Machine-learning estimates, not calculations

With surrogate r2SCAN+rVV10, we obtain for ZrB2(10-11) on top of In4Te3(010) (remark: this method failed a lab check: work of separation) a work of separation of 0.89 J/m².
With surrogate r2SCAN+rVV10, we obtain for Mg(0001) on top of Nb2GaC(0001) a work of separation of 3.29 J/m².
With surrogate r2SCAN+rVV10, we obtain for InGaAs2(100) [zincblende (110)] on top of InGaO3(0001) a work of separation of 1.33 J/m².
With surrogate r2SCAN+rVV10, we obtain for the Pd(111)/B-terminated ScB2(11−21) interface (remark: this method has passed no lab check, and failed one on pairs that react) a work of separation of 4.6 J/m².
With surrogate r2SCAN+rVV10, we obtain for Ti(10-11) on top of TbAs(100) a work of separation of 2.59 J/m².
Calculations on Li(110) on top of CsS(101) with surrogate r2SCAN+rVV10 (remark: this method failed a lab check: work of separation) yield a work of separation of 1.62 J/m².
With surrogate r2SCAN+rVV10, we obtain for P63/mmc Ti(10-11) on Im-3m Ra(110) a work of separation of 1.49 J/m².
Calculations on Fm-3m PaAs(100) on Pm-3m PdCu3(100) with surrogate r2SCAN+rVV10 yield a work of separation of 2.88 J/m².
With surrogate r2SCAN+rVV10, we obtain for NiSi(011) on top of V2AlC(0001) a work of separation of 4.27 J/m².
With surrogate r2SCAN+rVV10, we obtain for Ir3Ge7(110) on top of trigonal SiO2(10-11) (remark: this method failed a lab check: work of separation) a work of separation of 1.52 J/m².
Calculations on TiNiSn(100) on top of BeTe(110) with surrogate r2SCAN+rVV10 yield a work of separation of 1.01 J/m².
With surrogate r2SCAN+rVV10, we obtain for Ru(0001) on top of RbSmO2(0001) (remark: this method failed a lab check: work of separation) a work of separation of 0.49 J/m².
With surrogate r2SCAN+rVV10, we obtain for Pnnm Pd2B(010) on Fm-3m KH(110) (remark: this method failed a lab check: work of separation) a work of separation of 1.49 J/m².
With surrogate r2SCAN+rVV10, we obtain for TiIr3(100) on top of MnAs(10-10) a work of separation of 3.37 J/m².
Calculations on Pnma TiSi(110) on F-43m TmNiSb(110) with surrogate r2SCAN+rVV10 (remark: this method failed a lab check: work of separation) yield a work of separation of 2.21 J/m².
Calculations on Fddd TiSi2(001) on C2/m NbAs2(001) with surrogate r2SCAN+rVV10 yield a work of separation of 3.07 J/m².
Calculations on PtIn2(111) on top of RbDyO2(10-14) with surrogate r2SCAN+rVV10 (remark: this method failed a lab check: work of separation) yield a work of separation of 0.77 J/m².
Calculations on Pcca BiGaO3(001) on Pnma GdGaO3(100) with surrogate r2SCAN+rVV10 yield a work of separation of 1.84 J/m².
Calculations on ZrB2(10-11) on top of TbZn(111) with surrogate r2SCAN+rVV10 yield a work of separation of 2.95 J/m².
With surrogate r2SCAN+rVV10, we obtain for YbSi2(11-21) on top of PrH2(111) a work of separation of 1.6 J/m².
Calculations on Rh(100) on top of BeO(10-10) with surrogate r2SCAN+rVV10 (remark: this method failed a lab check: work of separation) yield a work of separation of 1.36 J/m².
Calculations on CoGe(001) on top of Ti2GaC(0001) with surrogate r2SCAN+rVV10 yield a work of separation of 4.34 J/m².
Calculations on Pm-3m Ba3SnO(110) on Fm-3m LaN(100) with surrogate r2SCAN+rVV10 (remark: this method failed a lab check: work of separation) yield a work of separation of 0.49 J/m².
Calculations on PbS(100) on top of NiF2(100) with surrogate r2SCAN+rVV10 yield a work of separation of 0.36 J/m².